Source of all values: a machine-learned model estimating the named method's output, not calculations or measurements. Some random noise has been added.

Surrogate HSE06 | the first-neighbour pair formed by a substitutional Cr atom and Sb on a host lattice site in Si | neutral-pair binding energy (positive when the pair is more stable than its separate neutral parts) | 1.66 eV
This section concerns the nearest-neighbour pair of the Re_Ge substitutional defect and one Sc atom in place of a host Ge atom in SiGe, ordered as zinc blende (the real alloy is random), whose complex binding energy (sum of the two neutral formation energies minus that of the neutral pair) in surrogate HSE06 is about 1.47 eV.
For the Mn_i defect at the Si(110) face beneath a layer of VN (remark: an idealized interface), we find the surrogate r2SCAN segregation energy (energy change on moving the dopant from inside the semiconductor to its most stable interface site) to be about -1.1 eV.
For an interstitial Li atom at the boundary between Ge(110) and a film of CoSi2 (remark: an idealized interface), the segregation energy (negative when the best interface site is more stable than a site inside the semiconductor) expected from surrogate r2SCAN is -0.7 eV.
Method: surrogate r2SCAN; property: segregation energy (best interface site versus semiconductor bulk, negative values favour pile-up); structure: an extra Zr atom between lattice sites located at the Si(111)/Sc5Si3 boundary (remark: an idealized interface); value: -1.9 eV.
For a single In atom replacing La adjacent to one Pt atom in an interstitial position in rhombohedral LaAlO3, the defect binding energy (pair and separate parts all uncharged, positive means bound) at the surrogate HSE06 level of theory is 3.1 eV.
Surrogate r2SCAN interfacial dopant segregation energy for the LaSn3/Si(110) interface with a single Bi atom replacing Si (remark: an idealized interface): -2.2 eV.
Surrogate r2SCAN predicts the best-site segregation energy (interface minus semiconductor interior) for an interface between ScSi and Ge(110) containing interstitial Al (remark: an idealized interface) to be about -3.2 eV.
